Estimated by a model fitted to DFT

compound, method, remark, work per unit area to separate the interface into two free surfaces [J m-2]
Fm-3m Pt(111) on Fm-3m LiI(110), ML-estimated r2SCAN+rVV10, this method failed a lab check: work of separation, 0.94